AISe [P3m1, trigonal] | ML-r²SCAN+rVV10 | predicted band-gap energy (incl. SOC): 0.01 eV
Cu$_5$PtC$_8$ [F$\bar{4}$3m, cubic] | ML-r2SCAN | predicted band-gap energy (incl. SOC): 0.02 eV